| Formula | Space group | Theory | Predicted energy band gap [eV] |
|---|---|---|---|
| monoclinic Cd1 In4 S1 Sb4 | Cm | ML-HSE06 | 0.4 |
| monoclinic B3 Cs1 H12 N2 | P2_1/c | ML-HSE06 | 7.2 |
| triclinic F6 I1 Mo1 S6 | P-1 | ML-HSE06 | 2.1 |
| tetragonal Ba1 Fe2 S8 Sn2 | I-42d | ML-HSE06 | 2.6 |
| monoclinic ordered Si2.25Ge0.75HgSbP | P2_1/m | ML-HSE06 | 0.6 |
| tetragonal Co3 Mn1 Se4 | P-42m | ML-HSE06+D3 | 1.6 |
| orthorhombic In1 O12 Sc3 Tl3 Y1 | Pna2_1 | ML-HSE06 | 2.7 |
| WTiCoAl | F-43m | ML-HSE06 | 0.0 |
| triclinic F2 N3 Sb1 Si2 | P1 | ML-HSE06 | 4.1 |
| triclinic Hg8 Mg1 Se16 Sr7 | P-1 | ML-HSEsol | 2.2 |
| orthorhombic Eu1 I7 Ra4 Rh1 | Immm | ML-HSE06 | 0.8 |
| rhombohedral Hf2 P1 Se2 | R-3m | ML-HSE06 | 0.0 |
| rhombohedral Ca15 O48 Sn17 | R3 | ML-HSE06 | 2.9 |
| monoclinic nitryl fluoride (NO2F) | P2_1/c | ML-DD-RSH-CAM | 10.1 |
| AlIn7Te8Se4 | P1 | ML-HSE06 | 1.6 |
| triclinic B2 Ba3 Na3 Rb3 S9 | P1 | ML-HSE06 | 3.6 |
| monoclinic Br2 F1 Ti1 | P2_1/c | ML-HSE06 | 2.8 |
| trigonal Nb1 O6 Sr1 U1 | P-31c | ML-HSE06 | 3.5 |
| monoclinic Ag1 Cr1 S4 Ti1 | P2 | ML-HSE06 | 1.1 |
| Ag8Br7Cl | P63/mmc | ML-HSE06 | 2.1 |
| SrYAgTeS2 | Cmcm | ML-HSE06 | 1.8 |
| Sr2PbTeSe2 | I4/mmm | ML-HSE06 | 1.6 |
| monoclinic Mo1 O13 Sn3 Sr5 | P2_1 | ML-DD-r²SCANH with spin-orbit coupling | 2.5 |
| tetragonal O2 Pt3 Se1 | P4_2/mmc | ML-HSE06 | 0.7 |
| TiTa3(PO4)6 | P1 | ML-HSE06 | 2.1 |
| triclinic Al1 Cr4 Cu1 Se8 | P1 | ML-HSE06 | 1.0 |
| monoclinic Al1 C1 Na2 O7 P1 | P2_1/m | ML-HSE06 | 7.0 |
| orthorhombic Al1 Si1 | Pmma | ML-HSE06 | 0.0 |
| monoclinic Am1 Ga3 H1 O5 | C2/m | ML-HSE06 | 0.6 |
| orthorhombic As2 Cs2 In1 Rb1 | Ibam | ML-HSE06 | 1.2 |
| Si2MnAs4O12 | P21/c | ML-HSE06 | 4.9 |
| orthorhombic Bi4 O9 Sb2 | Aem2 | ML-HSE06 | 2.5 |